Ir host with Pt solute at T = 500 K; ML-DFT-r2SCAN; free energy of solute segregation to grain boundaries -0.33 eV
Ru(0001)/O-ended PdCoO₂(0001) interface; ML-r²SCAN+rVV10 (remark: this method failed a lab check); work of separation W_sep 3.54 J m-2
Cu3 K1 Mn3 Rb1 Se4 in #2; ML-DFT-HSE06; electronic dielectric constant 5.82
Hf(0001)/ZnTiO₃(101̄4) interface; ML-r²SCAN+rVV10 with HSE06 band edges; electron injection barrier 0.83 eV
FeP2O7 in C2; ML-r²SCAN+U; ωp 1.08 eV
Mo1 Nb2 Pd1 in #123; ML-DFT-r2SCAN; ΔEf -0.15 eV atom⁻¹
Ca3 Si1(021) in #63; ML-DFT-r2SCAN; specific surface energy 0.59 J m-2
TeO₂–Nb₂O₅–WO₃ glass (73.4 mol% TeO₂, 13 mol% Nb₂O₅, 13.6 mol% WO₃); ML-r²SCAN+rVV10 (remark: a learned potential made the glass); formation energy relative to the pure elements -1.68 eV atom⁻¹